Neural-network predictions for known or invented materials (not simulated directly):

ML-r2SCAN run on CuPdZn₄ (space group C2/m) finished: imaginary relative permittivity (2nk) at 633 nm = 10
ML-r2SCAN run on Sr₃Pd₄P₄ (space group C2/m) finished: imaginary relative permittivity (2nk) at 633 nm = 9
ML-r2SCAN run on Zr₃Ti₂Sb₃ (space group P6₃/mcm) finished: imaginary relative permittivity (2nk) at 633 nm = 19
ML-r2SCAN run on Co₃GaC₂ (space group P6₃/mmc) finished: imaginary relative permittivity (2nk) at 633 nm = 20
ML-r2SCAN run on Zr2Ni21B6 (space group Fm-3m) finished: imaginary relative permittivity (2nk) at 633 nm = 21
ML-r2SCAN run on La₃Th₂Mg₂Cu₂ (space group P4mm) finished: imaginary relative permittivity (2nk) at 633 nm = 22
ML-r2SCAN run on Ta₂AlB (space group R-3m) finished: imaginary relative permittivity (2nk) at 633 nm = 19
ML-r2SCAN run on LaAl₂S₄ (space group Imma) finished: imaginary relative permittivity (2nk) at 633 nm = 1
ML-r2SCAN run on Mg₄Ir₂Cu₃ (space group C2/m) finished: imaginary relative permittivity (2nk) at 633 nm = 16
ML-r2SCAN run on Ag₃Pt₈Sr₂ (space group Cmmm) finished: imaginary relative permittivity (2nk) at 633 nm = 21
ML-r2SCAN run on TiNb₂ (space group Fd-3m) finished: imaginary relative permittivity (2nk) at 633 nm = 27
ML-r2SCAN run on Ba₂Au₆GeSb (space group C2/m) finished: imaginary relative permittivity (2nk) at 633 nm = 15
ML-r2SCAN run on Fe2Ni5Pd2 (space group C2/m) finished: imaginary relative permittivity (2nk) at 633 nm = 27
ML-r2SCAN run on Ti₄Rh₃Zn (space group P4/mmm) finished: imaginary relative permittivity (2nk) at 633 nm = 17
ML-r2SCAN run on YNi₂Pb (space group P6₃/mmc) finished: imaginary relative permittivity (2nk) at 633 nm = 14
ML-r2SCAN run on SrInGa (space group P6₃/mmc) finished: imaginary relative permittivity (2nk) at 633 nm = 20
ML-r2SCAN run on ordered Hf₁.₅Zr₀.₅Al (space group Fmm2) finished: imaginary relative permittivity (2nk) at 633 nm = 16
ML-r2SCAN+rVV10 run on Ca24CdP7N4 (space group P21/c) finished: imaginary relative permittivity (2nk) at 633 nm = 5
ML-r2SCAN run on Ba₄AlNi (space group P4/mmm) finished: imaginary relative permittivity (2nk) at 633 nm = 11
ML-r2SCAN run on CuZn₃O₄ (space group Pm-3m) finished: imaginary relative permittivity (2nk) at 633 nm = 1
ML-r2SCAN run on TiOs₂ (space group P6₃/mmc) finished: imaginary relative permittivity (2nk) at 633 nm = 40
ML-r2SCAN run on Sc₄SnC₂S (space group P-6m2) finished: imaginary relative permittivity (2nk) at 633 nm = 14
ML-r2SCAN run on CoPt₈ (space group I4/mmm) finished: imaginary relative permittivity (2nk) at 633 nm = 26
ML-r2SCAN run on CaHf3NbZn3Cu12 (space group P2/m) finished: imaginary relative permittivity (2nk) at 633 nm = 17
ML-r2SCAN run on YPt₂Ag (space group P4/mmm) finished: imaginary relative permittivity (2nk) at 633 nm = 32
ML-r2SCAN run on NbAl₂Zn (space group F-43m) finished: imaginary relative permittivity (2nk) at 633 nm = 16
ML-r2SCAN run on SmCuGa (space group P-62m) finished: imaginary relative permittivity (2nk) at 633 nm = 21
ML-r2SCAN run on Fe₂CoZn (space group P4/mmm) finished: imaginary relative permittivity (2nk) at 633 nm = 21
ML-r2SCAN run on Mg₃PdCo₂ (space group P-3m1) finished: imaginary relative permittivity (2nk) at 633 nm = 18
ML-r2SCAN run on ordered Mg₁.₅Zn₀.₅In (space group Cmmm) finished: imaginary relative permittivity (2nk) at 633 nm = 27
ML-r2SCAN run on Ba10Sr3Al15Pt5 (space group P4/mmm) finished: imaginary relative permittivity (2nk) at 633 nm = 17
ML-r2SCAN run on Sr₇CaCo₄Si₈ (space group C2/m) finished: imaginary relative permittivity (2nk) at 633 nm = 12